* glassy Ta-Hf-Sr-O (cation ratio Ta:Hf:Sr = 58:31:11): ML-r²SCAN with HSE06's shift (remark: a learned potential made the glass; this method failed a lab check) estimated Tauc band gap 4.8 eV